crystal, symmetry, system, theory, result
Mg2(CN2)Br2, C2/m, -, ML-r2SCAN meta-GGA, volume 18.0 Å³/atom
orthorhombic ZrPtGe (100)/cubic RuAl (110) interface, -, -, ML-r²SCAN+rVV10, shortest distance across 2.46 Å
SnFeLiO4, Imma, -, ML-HSE06 hybrid DFT, volume 11.3 Å³/atom
As2SeS2, R-3m, "(0001) surface, from the bulk band edges", ML-HSE06 hybrid DFT, electron affinity 4.70 eV
IrCa2Ge2, C2/m, -, ML-r2SCAN meta-GGA, reflectance (450 nm) 42.6 %
YScSb4Pd18, P4/mmm, -, ML-r2SCAN meta-GGA, interband ε2 (0.5 eV) 56
ZrZnO3, R3c, -, "ML-HSE06, of the electrons alone, at long wavelengths", refractive index 2.06
In2Rh9Ca, P4/mbm, -, ML-r2SCAN meta-GGA, plasmonic quality −ε1/ε2 at 633 nm 0.56
IrNiCl5, C2/c, -, ML-r²SCAN+U, distance to the next conduction band of its spin 0.02 eV
cubic BaSe (100)/cubic ZnFe2O4 (100) interface, -, -, ML-r²SCAN+rVV10, interface dipole -1.97 eV
BaAg4Si2, Cmmm, -, ML-r2SCAN meta-GGA, states at Fermi level 0.349 per eV per atom
Bi3IrBa, Pmn2_1, -, ML-r²SCAN+rVV10, absorption of a small sphere in water (700 to 1350 nm) 5.71 μm²/μm³